Predictions of a model fitted to DFT for real and hypothetical materials (not calculations).

[an ML model of a learned potential] amorphous Ta47Mg37Si16 oxynitride with 40% N: mass density ρm = 5.91 g/cm3
[an ML model of a learned potential] melt-quenched amorphous yttrium silicon scandium oxynitride (Si/(Y+Si+Sc) = 0.41, Sc/(Y+Si+Sc) = 0.12, N/(N+O) = 0.4): mass density ρm = 4.21 g/cm3
[an ML model of a learned potential] amorphous Si76Sr24 oxide: mass density ρm = 2.80 g/cm3
[an ML model of a learned potential] melt-quenched amorphous Ge₀.₂₂Si₀.₂₁Te₀.₃₂Se₀.₂₅: mass density ρm = 4.24 g/cm3
[an ML model of a learned potential] melt-quenched amorphous lanthanum silicon oxynitride (Si/(La+Si) = 0.49, N/(N+O) = 0.06): mass density ρm = 4.68 g/cm3
[an ML model of a learned potential] melt-quenched amorphous Mg₀.₃₉Al₀.₃₄Si₀.₂₃Ti₀.₀₄O₁.₄₄: mass density ρm = 2.77 g/cm3
[an ML model of a learned potential] melt-quenched amorphous Si₀.₄₁Ta₀.₃₁Al₀.₂₈O₂.₀₁₅: mass density ρm = 3.90 g/cm3
[an ML model of a learned potential] melt-quenched amorphous Al₀.₄Y₀.₃₉La₀.₁₁Si₀.₁O₁.₅₅: mass density ρm = 4.28 g/cm3
[an ML model of a learned potential] amorphous Sb20Ge5Se48Te27: mass density ρm = 5.16 g/cm3
[an ML model of a learned potential] melt-quenched amorphous Si₀.₇₅Y₀.₂₁Ti₀.₀₄O₁.₈₉₅: mass density ρm = 2.79 g/cm3
[an ML model of a learned potential] melt-quenched amorphous silicon aluminum oxynitride (Al/(Si+Al) = 0.48, N/(N+O) = 0.23): mass density ρm = 2.71 g/cm3
[an ML model of a learned potential] melt-quenched amorphous Si₀.₄Sr₀.₃₆Al₀.₂₄O₁.₅₂: mass density ρm = 3.30 g/cm3
[an ML model of a learned potential] melt-quenched amorphous Ge₀.₁₈Si₀.₂₄S₀.₅₈: mass density ρm = 2.19 g/cm3
[an ML model of a learned potential] amorphous Ge59Al38Ti3 oxynitride with 10% N: mass density ρm = 3.44 g/cm3
[an ML model of a learned potential] amorphous Si73Y16Ti6Mg5 oxide: mass density ρm = 2.72 g/cm3
[an ML model of a learned potential] melt-quenched amorphous La₀.₄₄Al₀.₄Mg₀.₁₆O₁.₄₂: mass density ρm = 4.68 g/cm3
[an ML model of a learned potential] amorphous Ge19Si37As8S32Se4: mass density ρm = 3.00 g/cm3
[an ML model of a learned potential] melt-quenched amorphous Ga₀.₃₅Ge₀.₃₈As₀.₂₇: mass density ρm = 4.87 g/cm3
[an ML model of a learned potential] amorphous As52S41Ge7: mass density ρm = 3.43 g/cm3
[an ML model of a learned potential] melt-quenched amorphous Ge₀.₀₇Te₀.₇₇S₀.₁₆: mass density ρm = 5.27 g/cm3
[an ML model of a learned potential] melt-quenched amorphous As₀.₀₉Sb₀.₂₆Te₀.₆Se₀.₀₅: mass density ρm = 5.89 g/cm3
[an ML model of a learned potential] melt-quenched amorphous silicon strontium titanium oxynitride (Sr/(Si+Sr+Ti) = 0.15, Ti/(Si+Sr+Ti) = 0.09, N/(N+O) = 0.32): mass density ρm = 2.97 g/cm3
[an ML model of a learned potential] melt-quenched amorphous silicon tantalum aluminum oxynitride (Ta/(Si+Ta+Al) = 0.08, Al/(Si+Ta+Al) = 0.06, N/(N+O) = 0.14): mass density ρm = 2.81 g/cm3
[an ML model of a learned potential] melt-quenched amorphous Ga₀.₂₁Ge₀.₂₃Te₀.₅₆: mass density ρm = 5.22 g/cm3